Estimated by a model fitted to DFT

monoclinic Nb<sub>6</sub>C<sub>5</sub>(11-1) on body-centered cubic Na(110) / ML-r²SCAN+rVV10 / interface separation energy 1.4 J/m2
cubic TmAu(100) on monoclinic TaON(100) / ML-r²SCAN+rVV10 (remark: this method failed a lab check: work of separation) / interface separation energy 2.92 J/m2
Fm-3m InTe(100) on Fm-3m Th(100) / ML-r²SCAN+rVV10 / interface separation energy 2.12 J/m2
cubic HfB<sub>12</sub>(111) on hexagonal MgB<sub>2</sub>(10-11) / ML-r²SCAN+rVV10 / interface separation energy 3.53 J/m2